Estimates from a network trained on simulations:

InAg<sub>3</sub>Sr<sub>2</sub>(0001) surface (space group P6<sub>3</sub>/mmc); ML-DFT-r2SCAN; vacuum work function: 2.5 eV
Ga<sub>6</sub>ZnCe(100) surface (space group P4/mmm); ML-DFT-r2SCAN; vacuum work function: 4.1 eV
Pd<sub>3</sub>In<sub>3</sub>Al<sub>2</sub>LaSr(112) surface (space group Pm); ML-DFT-r2SCAN; vacuum work function: 3.7 eV
NiRuSi (space group Pnma), (310) surface; ML-DFT-r2SCAN; vacuum work function: 4.9 eV
Au<sub>2</sub>Ag<sub>2</sub>Sb(310) surface (space group P4/mbm); ML-DFT-r2SCAN; vacuum work function: 4.6 eV
ErMo2Ga4 (space group I4/mmm), (102) surface; ML-DFT-r2SCAN; vacuum work function: 4.1 eV
PtPd(100) surface (space group P4/mmm); ML-r2SCAN+rVV10; vacuum work function: 5.2 eV
YBa<sub>3</sub>Te<sub>4</sub>(131) surface (space group Cmmm); ML-r2SCAN+rVV10; vacuum work function: 2.3 eV
NAuCd(001) surface (space group P4/nmm); ML-DFT-r2SCAN; vacuum work function: 4.5 eV
NiFe<sub>3</sub>VGe<sub>2</sub>C(21-30) surface (space group P6<sub>3</sub>mc); ML-DFT-r2SCAN; vacuum work function: 4.5 eV
CoNb<sub>2</sub>B<sub>2</sub>(301) surface (space group P4/mbm); ML-DFT-r2SCAN; vacuum work function: 4.2 eV
BiSnZn<sub>2</sub>Ba(101) surface (space group P4/nmm); ML-r2SCAN+rVV10; vacuum work function: 2.9 eV
Ni<sub>4</sub>Ca<sub>5</sub>(001) surface (space group P2<sub>1</sub>/c); ML-DFT-r2SCAN; vacuum work function: 2.7 eV
Bi<sub>2</sub>Pd<sub>2</sub>HfMg(131) surface (space group Ama2); ML-DFT-r2SCAN; vacuum work function: 4.0 eV
Sn<sub>3</sub>InCa<sub>3</sub>(401) surface (space group C2/m); ML-r2SCAN+rVV10; vacuum work function: 3.5 eV
Ga<sub>2</sub>Sc<sub>2</sub>Mg(101) surface (space group P4/nmm); ML-DFT-r2SCAN; vacuum work function: 3.6 eV